Estimates, from a fitted model

For each compound: ML-estimated melting temperature T_m [K]; ML-estimated highest Γ-point phonon frequency [cm⁻¹]; ML-estimated modulus of compression [GPa]
FeSb: 1295, 255, 80
InF: 653, 273, 24
SiH2O3: 556, 2817, 23
In2BeO4: 2098, 810, 180
Zr3Rb4Se16: 1016, 296, 21
Ba3AlBr9: 940, 297, 21
Cd2Ce: 1211, 139, 53
Hf2.22Mn0.78: 1809, 231, 120